GeSe(100) (Pnma) on top of CuGaO2(01-12) (R-3m) by ML-r²SCAN+rVV10 (remark: this method failed a lab check) => work of separation 0.5 J m-2
Pt(111) (Fm-3m) on top of Nb2B3(010) (Cmcm) by ML-r²SCAN+rVV10 (remark: this method failed a lab check) => work of separation 5.3 J m-2
TiSi2(010) (Cmcm) on top of Cu3NbSe4(100) (P-43m) by ML-r²SCAN+rVV10 (remark: this method failed a lab check) => work of separation 1.5 J m-2
WO3(001) (P4/nmm) on top of CaSnO3(001) (Pnma), fit 2 by ML-r²SCAN+rVV10 (remark: this method failed a lab check) => work of separation 1.2 J m-2
TiW(100) (Fd-3m) [bcc (100)] on top of MgTa2O6(100) (P4_2/mnm) by ML-r²SCAN+rVV10 (remark: this method failed a lab check) => work of separation 2.1 J m-2
Nb3B4(001) (Immm) on top of Sr2Ge(100) (Pnma) by ML-r²SCAN+rVV10 (remark: this method failed a lab check) => work of separation 1.6 J m-2
Rh(100) (Fm-3m) on top of Nb3Sn(110) (Pm-3n) by ML-r²SCAN+rVV10 (remark: this method failed a lab check) => work of separation 6.2 J m-2
F-43m GaP(110) on P63/mmc MoTe2(0001) by ML-r²SCAN+rVV10 (remark: this method failed a lab check) => work of separation 0.3 J m-2
BaO(100) (Fm-3m) on top of TiC(100) (Fm-3m) by ML-r²SCAN+rVV10 (remark: this method failed a lab check) => work of separation 1.0 J m-2
I4/mmm Bi2O2Te(101) on R-3m CuInO2(01-12) by ML-r²SCAN+rVV10 (remark: this method failed a lab check) => work of separation 0.7 J m-2
Bi2Te2S(0001) (R-3m) on top of Ca2SnO4(010) (Pbam) by ML-r²SCAN+rVV10 (remark: this method failed a lab check) => work of separation 0.4 J m-2
PdTe(10-10) (P6_3/mmc) on top of InP(110) (F-43m) by ML-r²SCAN+rVV10 (remark: this method failed a lab check) => work of separation 0.8 J m-2